Values estimated by a neural network (not calculations):

With ML-r²SCAN, we obtain for a dilute La impurity in Sn in I41/amd a solution energy E_sol (elemental solute reference) of -1.61 eV.
With ML-HSE06 with spin–orbit coupling, we obtain for In0.1875Ga0.8125As0.375P0.625/Al0.875Ga0.125As0.875P0.125, (001) orientation, at the in-plane lattice constant of InP (remark: this method failed a lab check) a CBO (Al0.875Ga0.125As0.875P0.125 − In0.1875Ga0.8125As0.375P0.625) of 0.17 eV.
Calculations on a (010) slab of Sr3Rh4Si4 in Immm with ML-r²SCAN yield a surface energy of 1.14 J/m2.
Calculations on Zr10Nb3Sn2O5 in I41/acd with ML-r2SCAN+rVV10 yield a K0 of 163 GPa.
With an ML model of the study of a defect (r2SCAN+rVV10, against HSE06's band edges), we obtain for a H(i) center in Sb2PS2 in C2/m (remark: further charges may be stable) a defect formation enthalpy at mid-gap EF under the growth conditions most favourable to the defect of 1.19 eV.
With ML-r2SCAN+rVV10, we obtain for the NiTe2/WS2 monolayer junction a work per unit area to rigidly separate the interface of 0.29 J/m2.
Calculations on MoH11C15S2N5F7 in Cc with ML-r2SCAN+rVV10 yield a predicted energy gap of 1.13 eV.
With ML-HSE06, we obtain for NaTcO4 in I41/a a total (electronic + ionic) dielectric constant of 7.2.
With ML-r2SCAN with HSE06 band edges, we obtain for the interface between Ta2B and AlN(10-10) (remark: this method failed a lab check) an electron Schottky barrier of 2.47 eV.
Calculations on 37.9Al2O3·52.4ZrO2·9.7SiO2 glass with ML-r²SCAN (remark: a learned potential made the glass) yield a dielectric constant κ (static) of 13.5.
With ML-r2SCAN+rVV10 with HSE06 band edges, we obtain for Pm-3m BaNbO3(100) on I-42d CdGeAs2(101) (remark: this method failed a lab check) an electron Schottky barrier of 0.01 eV.
With ML-r2SCAN+U, we obtain for Nd2CuPtO6 in P21/c a CBM effective mass of 3.0 mₑ.